ML estimates for real and hypothetical materials (not first-principles results):

[ML-DD-r2SCANH with spin-orbit coupling] GaLiTe₂S₂ (P1̄, No. 2): predicted electronic band gap = 1.3 eV
[ML-r2SCAN] Ca₃GaAs₃ (calcium gallium arsenide) (Pnma, No. 62), (101) slab: surface energy = 0.7 J/m²
[ML-r2SCAN] Th3RuTe2 (Cmcm), (100) surface: surface energy = 0.6 J/m²
[ML-PBEsol] Mo₉Rh₂₆Pd₉ intermetallic (Cm, No. 8): shear modulus = 128 GPa
[ML-r2SCAN] GdGaO₃ (gadolinium gallium oxide) (R3c, No. 161) (remark: without LO-TO splitting): maximum zone-center phonon frequency (no LO-TO splitting) = 681 1/cm
[ML-HSE06] Sc₄In₂O₉ (scandium indium oxide) (P1̄, No. 2): electronic contribution to the dielectric constant = 4.0
[ML-PBEsol] TiTaAl intermetallic (Pnma, No. 62): bulk resistivity at room temperature = 66 micro-ohm cm
[ML-r2SCAN+rVV10] Ta₂PtS₇ bilayer (remark: this method failed a lab check): separation work = 0.32 J/m²
[ML-HSE06] Ta₂Fe₂GaSb (tantalum iron gallium antimonide) (I4̄2d, No. 122), N_Sb (remark: further charges may be stable): acceptor level (0/-) above Ev = 0.8 eV
[ML-r2SCAN] Rb3Gd(BO3)2 (P-3m1), at 300 K: isotopically pure lattice thermal conductivity = 1.4 W/m·K
[ML-r2SCAN] Sc₅Ta₂N₈ (scandium tantalum nitride) (Immm, No. 71): plasma energy ħω_p (r2SCAN) = 3.4 eV
[ML-r2SCAN+rVV10] P63/mmc Mg(0001) on Fddd Sc2Se3(111) (remark: this method failed a lab check): interface separation energy = 0.7 J/m²
[ML-r2SCAN+rVV10 with HSE06 band edges] cubic Ca(111)/tetragonal BaAl₂Te₄(100) contact (remark: this method failed a lab check): ΦBn = 0.1 eV
[ML-r2SCAN with HSE06's shift] a-Hf₀.₆₃Lu₀.₃₁W₀.₀₆O₁.₉₀₅ (remark: a learned potential made the glass; this method failed a lab check): predicted Eg (Tauc) = 4.5 eV
[ML-r2SCAN+rVV10 with HSE06 band edges] X1 oxyorthosilicate-type La₂SiO₅(100) covered by Ta(110): ΦBn = 1.8 eV
[ML-r2SCAN+rVV10] Ni(111) on Ta3N5(110) (pseudobrookite structure) (remark: this method failed a lab check): work of interfacial separation per unit area = 2.2 J/m²
[ML-r2SCAN+rVV10 with HSE06 band edges] single-layer arsenene in contact with Pt(111) (remark: this method failed a lab check): ΦBn = 0.9 eV
[ML-r2SCAN] Co₆NiPt intermetallic (P6̄m2, No. 187): bare plasma frequency ωpl = 5.8 eV
[ML-r2SCAN+rVV10] single-layer BiOI in contact with Rh(111): unrelaxed interfacial cleavage energy = 0.8 J/m²
[ML-RPBE] Ca2LaSbO6 (P21/c), (011) surface: RPBE Ead(CO) = -0.7 eV
[ML-r2SCAN+rVV10] amorphous Al47Cs31Si15Ti7 oxide (remark: a learned potential made the glass): formation energy E_f = -3.0 eV per atom
[ML-r2SCAN] amorphous Co60C40 at 2.174 g/cm³ (remark: a learned potential made the glass): static dielectric constant = 15
[ML-HSE06] KSeCl₇ (P1, No. 1): predicted electronic band gap = 3.0 eV
[ML-r2SCAN+rVV10 with HSE06 band edges] Pm-3m MgPd(110) on R-3m LiRhO2(10-14) (remark: this method failed a lab check): ΦBn = 1.7 eV